Estimates for ideal, clean interfaces

- Al(001)/In$_2$O$_3$(110) (bixbyite type) interface: ML-r²SCAN+rVV10 (remark: this method failed a lab check: a work of adhesion's change between two substrates) separation work 2.19 J m-2
- P21/c Pt5Se4(001) on P6/mmm ThNi2(10-10): ML-r²SCAN+rVV10 ideal work of separation (W$_{sep}$) 2.62 J m-2
- hexagonal La(0001)/YH$_2$(111) junction: ML-r²SCAN+rVV10 ideal work of separation (W$_{sep}$) 1.75 J m-2
- Au(100)/TiAl$_3$(101) junction: ML-r²SCAN+rVV10 ideal work of separation (W$_{sep}$) 3.29 J m-2
- I4/mmm Ca4Bi2O(001) on Pnma SrGd2O4(001): ML-r²SCAN+rVV10 ideal work of separation (W$_{sep}$) 0.74 J m-2
- ZrNi$_3$(10$\bar{1}$0)/SrAu$_2$O$_4$(110) junction: ML-r²SCAN+rVV10 (remark: this method failed a lab check: work of separation) ideal work of separation (W$_{sep}$) 4.46 J m-2
- P63/mmc Ru(0001) on Fm-3m K2S(111): ML-r²SCAN+rVV10 (remark: this method failed a lab check: work of separation) ideal work of separation (W$_{sep}$) 0.57 J m-2
- Fm-3m Pt(100) on Fm-3m Pd(100): ML-r²SCAN+rVV10 ideal work of separation (W$_{sep}$) 4.59 J m-2
- PrMg$_2$(111)/VRh$_3$(111) junction: ML-r²SCAN+rVV10 ideal work of separation (W$_{sep}$) 3.28 J m-2
- hexagonal NbN(10$\bar{1}$1)/Cr(111) junction: ML-r²SCAN+rVV10 ideal work of separation (W$_{sep}$) 3.88 J m-2
- Re(0001)/Bi$_2$Te$_2$Se(0001) junction: ML-r²SCAN+rVV10 (remark: this method failed a lab check: work of separation) ideal work of separation (W$_{sep}$) 1.47 J m-2
- NiMnSb(100)/PtCoO$_2$(0001) junction: ML-r²SCAN+rVV10 ideal work of separation (W$_{sep}$) 5.02 J m-2